All values below are estimates from a machine-learned model of what the named method would give, not calculations or measurements. Some random noise has been added.

For the total complex binding energy (summed formation energies of the neutral constituents minus that of the neutral cluster) of the MgSnV complex in Ge, ML-estimated HSE06 yields 1.89 eV.
We consider one N atom in place of a host Ge atom paired with Li occupying one Ge site at nearest-neighbour distance in SiGe, ordered as zinc blende (the real alloy is random), for which the ML-estimated HSE06 pair stabilization energy (energy saved by combining two neutral defects into a neutral complex) is about 1.17 eV.
Applied to the F interstitial added to a cluster of two Zn substituted next to a vacancy in silicon (remark: all defects neutral), ML-estimated HSE06 gives the interstitial trapping energy as 2.6 eV.
The entry for the As_Ge substitutional defect and interstitial Na side by side in Ge (remark: all defects neutral) records the ML-estimated HSE06 binding energy as about 0.40 eV.
The ML-estimated HSE06 value of the interstitial detachment energy (cost of moving the added interstitial far from the cluster, all species neutral) for the Zn_i defect added to the vacancy-centred N4V cluster in silicon is 1.5 eV.
Entry for silicon with the Cl_i defect sitting right next to a substitutional Y atom: ML-estimated HSE06 neutral-pair binding energy (positive when the pair is more stable than its separate neutral parts) = 2.45 eV.
For the defect in germanium made by adding an interstitial Pd atom to a vacancy with two Sn on neighbouring lattice sites, the capture energy (drop in energy on adding one neutral interstitial to the neutral cluster) expected from ML-estimated HSE06 is about 2.52 eV.
For Fe substituting for Si as a nearest neighbour of the Cu interstitial in SiGe, ordered as zinc blende (the real alloy is random) (remark: all defects neutral), the ML-estimated HSE06 binding energy is 1.93 eV.
Entry for the Hf_i defect and interstitial Sc side by side in SiGe, ordered as zinc blende (the real alloy is random): ML-estimated HSE06 association energy (energy released on pairing, with all species neutral) = about 1.3 eV.
For a system consisting of a vacant site bordered by one Sb and three Be in substitutional positions in Ge, the ML-estimated HSE06 total binding energy (energy released on assembling the neutral cluster from isolated neutral defects) is 3.39 eV.
The defect binding energy (pair and separate parts all uncharged, positive means bound) obtained with ML-estimated HSE06 for the Te-on-Ge substitution and substitutional Ta side by side in germanium is about 1.21 eV.
